Task: estimate the ML-DFT-r2SCAN result for Ag23 Al7 Sc28 Y1 Zn5 (P4/mmm).
Answer: estimated E_g 0.0 eV

Task: estimate the ML-GW (G₀W₀@r²SCAN) result for Zn3ScN3 (P4/mmm).
Answer: estimated E_g 0.8 eV

Task: estimate the ML-r²SCAN+rVV10 result for Cs2PdN2 (Cmcm).
Answer: shear modulus 10 GPa

Q: What does ML-r²SCAN+rVV10 give for Im-3m W(100) on Pm-3m LaAlO3(110) (remark: this method failed a lab check)?
A: The work per unit area to separate the interface into two free surfaces is 2.3 J/m2.

Task: estimate the ML-DFT-r2SCAN result for Al6 Mn2 Pd1 Rh1 (Pca21).
Answer: heat of formation -0.5 eV per atom

Task: estimate the ML-DFT-r2SCAN result for Mn5 Rh1 Si2 (P-4m2).
Answer: plasma energy ħω_p 2.7 eV

Q: What does ML-DFT-r2SCAN give for CaHfS3 (R-3) (temperature: 300)?
A: The mean κ_lat at 300 K with no phonon–isotope scattering (r2SCAN phonon BTE) is 5 W/m-K.

Q: What does an ML model of the study of adsorption in HSE06 (starting from r²SCAN's structures) give for Hf2 Si6 Ti3(010) (Cmmm)?
A: The HSE06 adsorption energy of H is -0.1 eV.

Q: What does ML-DFT-HSE06 give for Ag1 As1 Rb2 Se4 (I-4)?
A: The estimated E_g is 1.6 eV.

Q: What does an ML model of the study of a defect (r²SCAN, against HSE06's band edges, with one trapped carrier's self-interaction removed) give for Li_Mg in ordered MgSe0.5S0.5 (P63/mmc) (remark: further charges may be stable)?
A: The defect formation energy at mid-gap under the most favorable growth conditions is -0.3 eV.

Task: estimate the ML model of a dielectric-dependent hybrid+SOC result for the interface of β-Al0.75In0.25GaO3 with β-Al0.5In0.5GaO3, pseudomorphic on β-In0.25Ga1.75O3(001) (remark: this method failed a lab check).
Answer: band offset VBM(β-Al0.75In0.25GaO3) − VBM(β-Al0.5In0.5GaO3) -0.2 eV

Task: estimate the ML-r²SCAN+rVV10 result for the (110) surface of TlBaBiTeO6 (F-43m).
Answer: ionization potential (IP) 5.6 eV

Task: estimate the ML-r²SCAN+U result for Dy1 Mn2 O5 (R3m) (remark: without LO-TO splitting).
Answer: highest optical phonon frequency at Γ 707 1/cm

Q: What does ML-DFT-r2SCAN give for the Gd/InP(110) metal-semiconductor junction?
A: The specific interfacial energy is -3.7 J/m2.

Q: What does ML-DFT-r2SCAN give for Nb15 O64 Sr24 V1(11-20) (R3m)?
A: The ionization potential (IP) is 4.9 eV.

Q: What does ML-DFT-r2SCAN give for Cs1 Ga6 K1 Mo9 N6 (Cm)?
A: The heat of formation is -0.4 eV per atom.